Machine-learning estimates, not calculations

| Formula | Symmetry | System | Theory | Remark | Result |
|---|---|---|---|---|---|
| wurtzite AlN | - | complex of a Be_Al substitution and substitutional Si on the N sublattice | ML-HSE06 | - | binding energy (Fermi level at the conduction band's bottom) -0.17 eV |
| α-quartz SiO2 | - | extra, interstitial N atom next to an O atom at an interstitial site | surrogate HSE06 | shallow levels aren't counted | +1/0 level, VBM-referenced 2.28 eV |
| germanium | - | nearest-neighbor pair of a Li_i interstitial and a Cr atom at an interstitial site | ML-HSE06 | shallow levels aren't counted | E_C − ε(+2/+1) 0.42 eV |
| InGaZnO4 | P2/m | nearest-neighbor pair of Mg in place of one Ga atom and Ag at a Zn site, an ordered alloy | estimated HSE06 | shallow levels aren't counted | +1/0 level, VBM-referenced 0.16 eV |
| bulk 2H-WS2 | - | first-neighbour pair formed by one Ta atom in place of a host W atom and a single Ta atom replacing W | ML-predicted HSE06 | - | neutral-state association energy -0.63 eV |
| corundum (Al2O3) | - | single H interstitial adjacent to substitutional Re on the Al site | estimated HSE06 | - | energy released by the reaction Re_Al(+3) + H_i(+1) → Re_Al–H_i(+4) -1.24 eV |
| cubic Y2O3 | - | nearest-neighbor pair of silicon at an yttrium site and a niobium atom occupying an yttrium site | surrogate HSE06 | shallow levels aren't counted | transition level above valence band (-1/-2) 5.33 eV |
| diamond cubic Si | - | P on Si's site next to interstitial Co | ML-estimated HSE06 | shallow levels aren't counted | transition level above valence band (+1/0) 0.85 eV |
| ZnSe | - | Cr interstitial with charge +2, zinc-blende | estimated HSE06 | - | activation energy for migration 0.77 eV |
| Hf0.5Zr0.5O2 in hafnia's polar orthorhombic form, with Hf and Zr in alternate (001) planes | - | Ca on Hf's site next to Y on Zr's site | surrogate HSE06 | shallow levels aren't counted | -1/-3 level relative to the VBM 1.4 eV |
| h-BN | - | Al_B-P_N pair | ML-predicted HSE06 | shallow levels aren't counted | ε(+3/+2) referenced to the valence band edge 0.38 eV |
| Sc2O3 | Ia-3 | 0 state of interstitial Fe, bixbyite | surrogate r2SCAN | - | kinetic barrier to long-range diffusion 0.95 eV |
| beta-Ga2O3 | - | P on Ga's site next to interstitial O | ML-predicted HSE06 | shallow levels aren't counted | ε(+2/0) − E_V 2.24 eV |
| wurtzite ZnO | P63mc | Sc on the Zn sublattice and Si occupying one Zn site on neighbouring sites | estimated HSE06 | - | binding energy, neutral complex from neutral partners -0.92 eV |
| β-Si3N4 | - | complex of Al replacing a Si atom and Ca on the Si site | estimated HSE06 | shallow levels aren't counted | location of ε(0/-1) above the valence band edge 1.07 eV |
| monoclinic HfO2 | P21/c | selenium replacing an oxygen atom paired with the oxygen vacancy | ML-predicted HSE06 | - | pair binding energy at total charge -2 0.96 eV |
| rutile GeO2 | - | interstitial Al atom, q = +1 | estimated r2SCAN | - | long-range migration barrier 1.15 eV |
| wurtzite GaN | - | As at a site normally held by Ga directly beside the Li_i defect | ML-estimated HSE06 | shallow levels aren't counted | location of ε(+3/+1) above the valence band edge 1.85 eV |
| hexagonal La2O3 | - | Al on La's site next to interstitial C | ML-estimated HSE06 | shallow levels aren't counted | ε(0/-2) above the valence band maximum 3.71 eV |
| ZnTe | F-43m | P atom at an interstitial site, q = +1, zinc-blende | ML-r2SCAN | - | migration barrier 0.54 eV |
| zinc-blende InP | - | Zn atom occupying an In site beside Li replacing an In atom | ML-estimated HSE06 | - | pair binding energy at total charge -1 0.29 eV |
| zircon-type HfSiO4 | - | substitutional Sb on the Si site directly beside the B-on-Si substitution | ML-estimated HSE06 | - | binding energy (positive if they attract) (Fermi level at the conduction band's bottom) -0.39 eV |
| YOF | R-3m | +1 state of Cr(i), rhombohedral | ML-predicted HSE06 | - | energy barrier for diffusion (excluding formation) 1.48 eV |
| zircon, ZrSiO4 | - | Ca occupying one Si site paired with Mg on the Si sublattice at nearest-neighbour distance | surrogate HSE06 | - | binding energy (positive if they attract) (Ca_Si(0) + Mg_Si(0) → Ca_Si–Mg_Si(0)) 1.81 eV |
| sinoite (Si2N2O) | - | Ga_Si substitution paired with interstitial H | ML-estimated HSE06 | shallow levels aren't counted | ε(0/-2) above the valence band maximum 4.77 eV |
| rhombohedral LaAlO3 | - | Mo_La-V_La pair | ML-predicted HSE06 | shallow levels aren't counted | energy of the -3/-4 transition below the conduction band bottom 0.24 eV |
| anatase TiO2 | - | complex of a Sc_Ti substitution and Se at an O site | estimated HSE06 | shallow levels aren't counted | +1/-1 thermodynamic level (from VBM) 2.03 eV |
| cubic diamond (C) | - | nearest-neighbor pair of an extra, interstitial Cu atom and a Cr interstitial | estimated HSE06 | - | reaction energy gain for Cr_i(+2) + Cu_i(+1) → Cr_i–Cu_i(+3) -1.21 eV |
| tetragonal SrTiO3 | I4/mcm | F_O-Zn_Ti complex | ML-HSE06 | - | defect-pair binding energy for F_O(+1) + Zn_Ti(-2) → F_O–Zn_Ti(-1) 0.22 eV |
| zinc-blende GaAs | - | F_As-V_As pair in charge state -1 | ML-estimated HSE06 | - | energy barrier for diffusion (excluding formation) 2.69 eV |
| monoclinic ZrO2 | - | Cl_O-Co_i complex | estimated HSE06 | - | binding energy associated with Cl_O(0) + Co_i(-1) → Cl_O–Co_i(-1) 0.53 eV |
| 4H-SiC | - | substitutional Sc on the Si sublattice next to Ta on the C site | surrogate HSE06 | - | binding energy (attraction positive) for Sc_Si(-1) + Ta_C(0) → Sc_Si–Ta_C(-1) 0.57 eV |